compound & method & remark & ideal work of separation (W$_{sep}$) [J/m^2] \\
\hline
F-43m BP(110) on F-43m CdS(110) & ML-r2SCAN+rVV10 & this method failed a lab check & 0.96 \\
Fm-3m InTe(111) on C2/m Ga4GeO8(20-1) & ML-r2SCAN+rVV10 & this method failed a lab check & 0.40 \\